Estimated by a model fitted to DFT

{"formula": "monoclinic HfO2", "sg": "P21/c", "case": "Si on O's site next to interstitial Li", "xc": "ML-HSE06", "remark": "shallow levels aren't counted", "donor level (0/+) above Ev [eV]": 3.14}